formula; space group; theory; remark; result
CaFeTaSi₂; I4̄m2; ML-r2SCAN; -; N(E_F) 0.49 per eV per atom
AgAuF; P3m1; ML-r2SCAN; -; C_abs/V of a small sphere in water (700–1350 nm) 10 μm²/μm³
Ca₂Pt₄BiSb₃; I4/m; ML-r2SCAN; -; average interband dielectric loss factor ε″ over the 800–2500 nm band 34
Ca₂Ga; P6₃/mmc; ML-r2SCAN; probably metallic, and in good metals electrons carry most of the heat; theoretical minimum κ_L 0.51 W m⁻¹ K⁻¹